* CaAu₂SnO₆ (0001) surface in No. 148: ML-r2SCAN surface energy per unit area 0.8 J m⁻²
* amorphous Sb₁₃Se₁₉Si₅₀Te₁₈: ML-r2SCAN+D3 (remark: a learned potential made the glass) estimated electronic band gap ignoring tail states 1.4 eV
* TlIn7S8Se4 in I-4: ML-r2SCAN modulus of elasticity in shear 13 GPa
* AlAs0.4375Sb0.5625/In0.1875Ga0.8125Sb on In0.3125Al0.6875Sb(001): ML-HSE06+SOC (remark: this method failed a lab check) VBO (AlAs₀.₄₃₇₅Sb₀.₅₆₂₅ relative to In₀.₁₈₇₅Ga₀.₈₁₂₅Sb) -0.5 eV
* Fm-3m ThP(100) on R-3m YOF(0001): ML-r2SCAN+rVV10 with HSE06 band edges (remark: this method failed a lab check) Schottky barrier height for electrons 1.3 eV
* NaGaH₄ in No. 14: ML-r2SCAN bulk modulus B 16 GPa
* C₄H₅O₄NS in No. 2: ML-HSE06 estimated energy band gap 4.5 eV
* Ag₂PtPTe₄ in No. 82: ML-r2SCAN+rVV10 (remark: without LO-TO splitting) top zone-centre optical mode 304 cm-1
* La₂SiO₅(010) [P2₁/c]/Si(111) [Fd3̄m] heterointerface, coincidence cell 3: ML-r2SCAN+rVV10 with HSE06 band edges VBO (La₂SiO₅ relative to Si) -3.3 eV
* β-Al0.25In0.5Ga1.25O3/β-AlGaO3 on β-Ga2O3(001): an ML model of a dielectric-dependent hybrid+SOC (remark: this method failed a lab check) VBO (β-Al₀.₂₅In₀.₅Ga₁.₂₅O₃ relative to β-AlGaO₃) 0.3 eV
* monolayer α-In₂Se₃ (tetrahedral In down)/Ta₂Se: ML-r2SCAN+rVV10 unrelaxed work of separation W_sep 0.3 J m⁻²
* Zr₂ZnCdIn₄O₁₂ in No. 146: ML-r2SCAN+rVV10 modulus of elasticity in shear 61 GPa